Estimates only: a machine-learned model predicted what each named method would give, and no value below is a calculation or measurement. Some random noise has been added.

When interstitial Ta at the interface that Si(100) forms with Sn0.6Zn0.4O1.6 (remark: an idealized interface; a learned potential made the glass) is treated with ML-predicted DFT (r2SCAN), the best-site segregation energy (interface minus semiconductor interior) is -0.46 eV.
Density functional theory with ML-predicted DFT (r2SCAN) puts the solute segregation energy (energy with the dopant at its preferred interface site less that with it in the semiconductor) for Bi at a site normally held by Si at the interface of Si(110) with an overlayer of Hf4CuSi4 (remark: an idealized interface) at -1.4 eV.
Checked the ML-predicted DFT (r2SCAN) segregation energy (dopant energy at the best interface site minus that inside the semiconductor) for the Zr_i defect at the GdSi/Ge(100) interface (remark: an idealized interface) and got -4.6 eV.
With the ML-predicted DFT (r2SCAN) functional, the dopant segregation energy (best interface site relative to the semiconductor interior, negative if the interface is preferred) for one W atom in an interstitial position at the interface that Si(110) forms with V3Si (remark: an idealized interface) works out to -2.80 eV.
Modelling the Li interstitial at an interface site in the CoSi/Ge(111) stack (remark: an idealized interface) with ML-predicted DFT (r2SCAN), one finds that the segregation energy (dopant energy at the best interface site minus that inside the semiconductor) is about -0.4 eV.
The ML-predicted DFT (r2SCAN) data give the segregation energy for an interstitial Cu atom at the boundary between Ge(100) and a film of Zr2Si (relaxed from COD 2310931) (remark: an idealized interface) as -1.9 eV.
We report the ML-predicted DFT (r2SCAN) segregation energy (minimum dopant energy over interface sites minus its energy within the semiconductor) for the Na interstitial at the junction of NiSb and SiGe(100) (remark: an idealized interface) as -2.32 eV.
The entry for a single Zn interstitial sitting between the Cu3Se2 film and the Si(110) surface (remark: an idealized interface) records the ML-predicted DFT (r2SCAN) segregation energy (negative when the best interface site is more stable than a site inside the semiconductor) as -2.38 eV.
Here the dopant segregation energy (best interface site relative to the semiconductor interior, negative if the interface is preferred) for the Te-on-Si substitution at the interface that Si(100) forms with Sb (remark: an idealized interface) is given by ML-predicted DFT (r2SCAN) as -1.1 eV.
Going by ML-predicted DFT (r2SCAN), the dopant segregation energy for C occupying one Si site at the junction of Au (fcc) and SiGe(110) (remark: an idealized interface) should be -0.4 eV.
The entry for one Cr atom in an interstitial position at the interface of Si(100) with an overlayer of Re (hcp) (remark: an idealized interface) records the ML-predicted DFT (r2SCAN) interface segregation energy as -2.0 eV.
Estimated segregation energy (minimum dopant energy over interface sites minus its energy within the semiconductor) for substitutional N located at the Ge(100)/CoSi boundary (remark: an idealized interface) (ML-predicted DFT (r2SCAN)): -2.4 eV.
The short answer is that the ML-predicted DFT (r2SCAN) interfacial segregation energy (energy at the preferred interface site, taking the semiconductor interior as zero) for the H_i defect placed at the FeB4 (relaxed from COD 1512396)-on-SiGe(100) interface (remark: an idealized interface) is -1.0 eV.
The short answer is that the ML-predicted DFT (r2SCAN) interfacial segregation energy (energy at the preferred interface site, taking the semiconductor interior as zero) for an extra Zr atom between lattice sites where Lu0.8Ti0.2O1.6 meets Si(100) (remark: an idealized interface; a learned potential made the glass) is -1.1 eV.
